Calculated results with some random noise added

| formula | symmetry | system | functional | result |
|---|---|---|---|---|
| wurtzite ZnO | - | single N atom replacing O paired with a single Ga atom replacing Zn at nearest-neighbour distance | approximate HSE06 | ε(+1/0) referenced to the valence band edge 0.77 eV |
| 4H-SiC | P63mc | interstitial O atom immediately neighbouring Al occupying one Si site | approximate HSE06 | +1/0 level relative to the VBM 0.31 eV |